Learned estimates of DFT results for possibly hypothetical materials:

With ML-hybrid DFT (HSE06), we obtain for a (010) slab of SP<sub>4</sub> [C2/c] (from the bulk band edges) an EA of 3.96 eV.

With ML-hybrid DFT (HSE06), we obtain for a (101) slab of SnCa<sub>2</sub>O<sub>4</sub> [Imma] (from the bulk band edges) an EA of 0.60 eV.

Calculations on a (111) slab of double perovskite NbErBa<sub>2</sub>O<sub>6</sub> (from the bulk band edges) with ML-DFT (r2SCAN) (remark: 4f levels left out) yield an EA of -0.33 eV.

Calculations on a (110) slab of Cu<sub>8</sub>Zn<sub>7</sub>BaO<sub>16</sub> [I-42d] (from the bulk band edges) with ML-hybrid DFT (HSE06) yield an EA of 3.90 eV.

Calculations on a (101) slab of MgSiN<sub>2</sub> [I-42d] (from the bulk band edges) with ML-DFT (r2SCAN) yield an EA of 1.27 eV.

Calculations on a (11-1)-oriented surface of BeAg2TeSeS3 [Cm] (from the bulk band edges) with ML-hybrid DFT (HSE06) yield an EA of 4.49 eV.

Calculations on a (110) slab of PtSi<sub>2</sub>As<sub>4</sub> [Pccm] (from the bulk band edges) with ML-r2SCAN+rVV10 yield an EA of 4.47 eV.

Calculations on a (001) slab of Mg<sub>2</sub>Si<sub>3</sub> [C2/m] (from the bulk band edges) with ML-hybrid DFT (HSE06) yield an EA of 3.44 eV.

Calculations on a (112) slab of HgSrF<sub>4</sub> [I4/mcm] (from the bulk band edges) with ML-hybrid DFT (HSE06) yield an EA of 4.38 eV.

With ML-DFT (r2SCAN), we obtain for a (100) slab of CdVTaO<sub>6</sub> [I4<sub>1</sub>32] (from the bulk band edges) an EA of 5.48 eV.

With ML-r2SCAN+rVV10, we obtain for a (001) slab of Si<sub>9</sub>H<sub>7</sub>RbO<sub>7</sub> [P-1] (from the bulk band edges) an EA of 2.02 eV.

Calculations on the (001) surface of RbLiS [P4/nmm] (from the bulk band edges) with ML-r2SCAN+rVV10 yield an EA of -0.69 eV.

Calculations on a (10-11) slab of In<sub>6</sub>TeO<sub>12</sub> [R-3] (from the bulk band edges) with ML-DFT (r2SCAN) yield an EA of 5.50 eV.

Calculations on a (02-21) slab of PbScIn<sub>9</sub>HfB<sub>12</sub>O<sub>36</sub> [P3] (from the bulk band edges) with ML-DFT (r2SCAN) yield an EA of 3.42 eV.

Calculations on a (11-26) slab of V<sub>7</sub>MnBr<sub>12</sub> [R-3] (from the bulk band edges) with ML-hybrid DFT (HSE06) yield an EA of 2.90 eV.

Calculations on a (010) slab of Y<sub>2</sub>Se<sub>2</sub>Te [Immm] (from the bulk band edges) with ML-hybrid DFT (HSE06) yield an EA of 3.77 eV.

With ML-hybrid DFT (HSE06), we obtain for a (10-14) slab of ScLa<sub>3</sub>O<sub>6</sub> [R-3] (from the bulk band edges) an EA of -0.38 eV.

Calculations on a (211) slab of TlMnRbSe<sub>2</sub> [P1] (from the bulk band edges) with ML-r2SCAN+rVV10 yield an EA of 2.52 eV.

Calculations on a (100) slab of Ba<sub>2</sub>P<sub>7</sub>I [P2<sub>1</sub>/m] (from the bulk band edges) with ML-r2SCAN+rVV10 yield an EA of 2.87 eV.

With ML-hybrid DFT (HSE06), we obtain for a (112) slab of WMgO<sub>4</sub> [I4<sub>1</sub>/a] (from the bulk band edges) an EA of 3.87 eV.

With ML-hybrid DFT (HSE06), we obtain for a (20-1) slab of TaMg<sub>2</sub>P<sub>3</sub> [C2/c] (from the bulk band edges) an EA of 4.04 eV.

Calculations on a (10-10) slab of Cu<sub>2</sub>Mn<sub>2</sub>Ca<sub>3</sub>As<sub>4</sub> [P-3m1] (from the bulk band edges) with ML-DFT (r2SCAN) yield an EA of 2.86 eV.

With ML-DFT (r2SCAN), we obtain for the (10-1) surface of LiMo2SbO8 [C2/c] (from the bulk band edges) an EA of 5.17 eV.

Calculations on a (001) slab of VSc<sub>3</sub>O<sub>7</sub> [C222<sub>1</sub>] (from the bulk band edges) with ML-DFT (r2SCAN) yield an EA of 4.09 eV.

Calculations on a (111) slab of BiOF [Fddd] (from the bulk band edges) with ML-DFT (r2SCAN) yield an EA of 2.62 eV.

With ML-DFT (r2SCAN), we obtain for a (110) slab of AlPO<sub>4</sub> [C222<sub>1</sub>] (from the bulk band edges) an EA of 2.89 eV.

With ML-DFT (r2SCAN), we obtain for a (101) slab of MgSiAs<sub>2</sub> [I-42d] (from the bulk band edges) an EA of 3.28 eV.

Calculations on the (10-11) surface of NiGeF6 [R-3] (from the bulk band edges) with ML-DFT (r2SCAN) yield an EA of 4.89 eV.

With ML-DFT (r2SCAN), we obtain for the (010) surface of BaAl2Ge2O8 [P21/c] (from the bulk band edges) an EA of 2.64 eV.

Calculations on a (110) slab of ordered Al<sub>0.75</sub>Ga<sub>0.25</sub>Sb [P-43m] (from the bulk band edges) with ML-hybrid DFT (HSE06) yield an EA of 3.98 eV.

Calculations on the (101) surface of Mg2ZnTe3 [Cc] (from the bulk band edges) with ML-hybrid DFT (HSE06) yield an EA of 3.14 eV.

Calculations on a (010) slab of HfMgLi<sub>2</sub>Se<sub>4</sub> [P-1] (from the bulk band edges) with ML-hybrid DFT (HSE06) yield an EA of 4.14 eV.